These calculated values have been blurred a little, so none is exact

- m-HfO2, Mg_Hf substitutional defect as a nearest neighbour of Al occupying one Hf site: approximate HSE06 (remark: the host may rearrange around Al_Hf–Mg_Hf(-1)) transition level above valence band (-1/-3) 2.03 eV